formula & symmetry & case & functional & work function [eV] \\
\hline
ZnHg₂ & #139 & (001) surface & ML-r2SCAN & 4.18 \\